Task: estimate the ML-r²SCAN result for Sn6GeAs7 (space group R-3).
Answer: unscreened free-electron (Drude) plasma energy 5.37 eV

Task: estimate the ML-r²SCAN result for In4Mg2SnY (space group R-3m).
Answer: unscreened free-electron (Drude) plasma energy 5.78 eV

Q: What does ML-r²SCAN give for Fe5Mn3VZr6 (space group P4/nmm)?
A: The unscreened free-electron (Drude) plasma energy is 3.20 eV.

Q: What does ML-r²SCAN give for InPtRh4 (space group F-43m)?
A: The unscreened free-electron (Drude) plasma energy is 5.30 eV.

Task: estimate the ML-r²SCAN result for LaRuRhAl (space group F-43m).
Answer: unscreened free-electron (Drude) plasma energy 4.52 eV

Q: What does ML-r²SCAN give for BaLa5Se8 (space group I-4)?
A: The unscreened free-electron (Drude) plasma energy is 1.51 eV.

Q: What does ML-r²SCAN give for Mo5Ni6Pd (space group Cmmm)?
A: The unscreened free-electron (Drude) plasma energy is 4.41 eV.

Task: estimate the ML-r²SCAN result for LiTa2Ti (space group Ama2).
Answer: unscreened free-electron (Drude) plasma energy 3.33 eV

Q: What does ML-r²SCAN give for Be13La (space group Fm-3c)?
A: The unscreened free-electron (Drude) plasma energy is 3.96 eV.

Task: estimate the ML-r²SCAN+rVV10 result for B2La2Te (space group R-3m).
Answer: unscreened free-electron (Drude) plasma energy 2.21 eV

Task: estimate the ML-r²SCAN result for MnTa7 (space group Cmmm).
Answer: unscreened free-electron (Drude) plasma energy 5.95 eV

Task: estimate the ML-r²SCAN result for Ge4La2Ni (space group Amm2).
Answer: unscreened free-electron (Drude) plasma energy 3.64 eV